Surrogate-model predictions

β-Ga2O3, first-neighbour pair formed by interstitial O and Li at a site normally held by Ga by estimated HSE06 → binding energy evaluated at mid-gap 1.12 eV
Hf0.5Zr0.5O2 in hafnia's polar orthorhombic form, with Hf and Zr in alternate (001) planes, As_Hf-N_O pair by ML-HSE06 → energy lowering upon pairing, As_Hf(+1) + N_O(+3) → As_Hf–N_O(+4) 1.11 eV
corundum (Al2O3), nearest-neighbour pair of Ti at a site normally held by Al and S occupying one O site by ML-predicted HSE06 (remark: shallow levels aren't counted) → +3/+1 charge-state transition energy above the VBM 1.17 eV
SiC (F-43m), Lu_C with a neighbouring V_C [+1], 3C by ML-estimated HSE06 → migration barrier 6.49 eV
wurtzite GaN, -5 state of the Li_Ga-V_Ga pair by surrogate r2SCAN → activation energy for migration 1.88 eV
monoclinic HfO2, interstitial Cr and substitutional F on the O site side by side by ML-estimated HSE06 → binding energy of the complex formed via F_O(+1) + Cr_i(+3) → F_O–Cr_i(+4) -0.64 eV
monoclinic ZrO2 (P21/c), first-neighbour pair formed by an extra Fe atom between lattice sites and W on the Zr sublattice by ML-predicted HSE06 (remark: shallow levels aren't counted) → ε(-1/-2) − E_V 4.89 eV
diamond cubic Si (Fd-3m), Mg_Si-S_Si complex by estimated HSE06 (remark: shallow levels aren't counted) → +1/0 charge-state transition energy above the VBM 0.07 eV
anatase (TiO2), P occupying one O site next to a single Y atom replacing Ti by estimated HSE06 → binding energy (positive if they attract) (Fermi level at the host's own trapped hole's level) 0.08 eV
alpha-quartz SiO2 (P3221), Nb_Si-F_i pair by ML-predicted HSE06 (remark: shallow levels aren't counted) → -1/-2 charge-state transition energy above the VBM 6.96 eV
wurtzite AlN, Li_i-O_i complex by ML-HSE06 (remark: shallow levels aren't counted) → +1/-1 level, VBM-referenced 2.58 eV
quartz-type GeO2, interstitial Mn atom with charge +3 by surrogate HSE06 → migration barrier 0.4 eV